Estimates for ideal, clean interfaces

Calculations on P63/mmc Co(0001) on P4/nmm SrTiN2(001) with estimated r2SCAN+rVV10 (remark: this method failed a lab check: work of separation) yield an ideal work of separation of 1.09 J m⁻².